Machine-learning estimates, not calculations

compound  symmetry  system  theory  migration barrier [eV]
Li1 O3 Ta1  R3c  In<sub>i</sub> migration, rhombohedral, charge state +3  ML-predicted r2SCAN  2.39